- CsCl-type NdZn(110)/perovskite GdGaO<sub>3</sub>(100) interface: ML-r2SCAN+rVV10 with HSE06 band edges (remark: this method failed a lab check; 4f levels left out) electron injection barrier 1.53 eV
- hexagonal LaGa<sub>2</sub>(10-11)/cubic CdF<sub>2</sub>(110) interface, coincidence cell 3: ML-r2SCAN+rVV10 with HSE06 band edges (remark: this method failed a lab check) electron injection barrier 0.02 eV
- fcc Ag(111)/monoclinic As<sub>2</sub>S<sub>3</sub>(010) interface: ML-r2SCAN+rVV10 with HSE06 band edges (remark: this method failed a lab check) electron injection barrier 0.92 eV
- fcc Pt(110)/cubic BaF<sub>2</sub>(111) interface: ML-r2SCAN+rVV10 with HSE06 band edges (remark: this method failed a lab check) electron injection barrier 3.94 eV
- Pnma TiB(001) on P4/nmm PbClF(001), fit 2: ML-r2SCAN+rVV10 with HSE06 band edges (remark: this method failed a lab check) electron injection barrier 0.66 eV
- fcc Pt(100)/orthorhombic As<sub>2</sub>O<sub>5</sub>(101) interface: ML-r2SCAN+rVV10 with HSE06 band edges (remark: this method failed a lab check) electron injection barrier 0.79 eV
- tetragonal Sn(101)/hexagonal SrP(10-10) interface: ML-r2SCAN+rVV10 with HSE06 band edges (remark: this method failed a lab check) electron injection barrier 0.37 eV
- α-Ti<sub>3</sub>AlC<sub>2</sub>(0001)/rhombohedral KNdS<sub>2</sub>(10-14) interface: ML-r2SCAN+rVV10 with HSE06 band edges (remark: this method failed a lab check; 4f levels left out) electron injection barrier 0.14 eV
- P63/mmc Pm(0001) on Cmcm Al2TiO5(011): ML-r2SCAN+rVV10 with HSE06 band edges (remark: this method failed a lab check; 4f levels left out) electron injection barrier 0.46 eV
- fcc Rh(100)/antifluorite K<sub>2</sub>Te(111) interface: ML-r2SCAN+rVV10 with HSE06 band edges (remark: this method failed a lab check) electron injection barrier 0.09 eV
- rhombohedral Bi(01-12)/rhombohedral YOF(0001) interface: ML-r2SCAN+rVV10 with HSE06 band edges (remark: this method failed a lab check) electron injection barrier 3.05 eV
- cubic CoSi(110)/cubic RbHgF<sub>3</sub>(110) interface, coincidence cell 2: ML-r2SCAN+rVV10 with HSE06 band edges (remark: this method failed a lab check) electron injection barrier 0.25 eV
- fcc Cu(110)/tetragonal Ba<sub>2</sub>SnO<sub>4</sub>(001) interface: ML-r2SCAN+rVV10 with HSE06 band edges (remark: this method failed a lab check) electron injection barrier 1.12 eV
- fcc Rh(111)/rhombohedral CdCN<sub>2</sub>(01-12) interface: ML-r2SCAN+rVV10 with HSE06 band edges (remark: this method failed a lab check) electron injection barrier 2.05 eV
- rhombohedral Sb(01-15)/cubic Mg<sub>2</sub>Ge(111) interface: ML-r2SCAN+rVV10 with HSE06 band edges (remark: this method failed a lab check) electron injection barrier 0.34 eV
- P4/mmm FePt(001) on Fd-3m MgRh2O4(100): ML-r2SCAN+rVV10 with HSE06 band edges (remark: this method failed a lab check) electron injection barrier 1.85 eV